Machine-learning estimates, not calculations

With ML-predicted r2SCAN+rVV10, we obtain for L12 Ni3Si(100) deposited on orthorhombic Pb3O4(100) (remark: this method failed a lab check: work of separation) a work per unit area to separate the interface into two free surfaces of 2.39 J/m².
With ML-predicted r2SCAN+rVV10, we obtain for hexagonal MoTe2(0001) deposited on orthorhombic Mg2SiO4(100) a work per unit area to separate the interface into two free surfaces of 0.42 J/m².